Estimated by a model fitted to DFT

compound, method, ideal work of separation [J/m²]
Ni₂In₃(101̄0) [P3̄m1] on top of Ti₅Si₃(101̄0) [P6₃/mcm], ML-estimated r²SCAN+rVV10, 3.42